Q: What does ML-r²SCAN give for the (010) surface of KBiO2 (space group C2/c)?
A: The ionization potential is 3.94 eV.

Q: What does ML-r²SCAN+rVV10 give for monolayer HfSe2 on RuO2(110)?
A: The unrelaxed interfacial cleavage energy is 0.32 J/m2.

Task: estimate the ML-r²SCAN with HSE06 band edges result for hydrogen in an interstitial position (Hᵢ) in Na₂O₃ (space group #43) (remark: further charges may be stable).
Answer: (0/+1) donor level above the valence band 0.89 eV

Q: What does ML-r²SCAN give for Ba4LaBF12 (space group Pm)?
A: The mh is 16.9 m_0.

Q: What does ML-r²SCAN+rVV10 give for BaSr₅As₄ (space group #12)?
A: The G is 15.5 GPa.

Task: estimate the ML-HSE06 + SOC result for the GaAs₁₋ₓSbₓ (x = 0.375)/InAs₀.₅₆₂₅P₀.₁₈₇₅Sb₀.₂₅ interface on GaSb(110) (remark: this method failed a lab check).
Answer: valence band step from InAs₀.₅₆₂₅P₀.₁₈₇₅Sb₀.₂₅ to GaAs₀.₆₂₅Sb₀.₃₇₅ 0.22 eV

Task: estimate the ML-r²SCAN+rVV10 with HSE06 band edges result for the Bi(0001)/ML TiS₃ junction (remark: this method failed a lab check).
Answer: Ec − EF at the interface 0.24 eV

Q: What does ML-r²SCAN with HSE06's shift give for amorphous Hf18Te78Se4 (remark: a learned potential made the glass; this method failed a lab check)?
A: The estimated band gap energy by the Tauc method is 0.85 eV.

Q: What does ML-r²SCAN+rVV10 give for PS₃ (2L) (remark: this method failed a lab check)?
A: The interfacial work of separation is 0.213 J/m2.

Task: estimate the ML-r²SCAN result for the LaSi/AlN(0001̄) interface.
Answer: interfacial energy per unit area (γ_int) 1.65 J/m2

Q: What does ML-HSE give for YNbO₄(201) (space group #13) (from the bulk band edges)?
A: The ionization potential is 8.14 eV.

Q: What does ML-G0W0 with spin-orbit coupling give for V₂TeS₃I₄ (space group #7)?
A: The estimated VBM–CBM gap is 2.08 eV.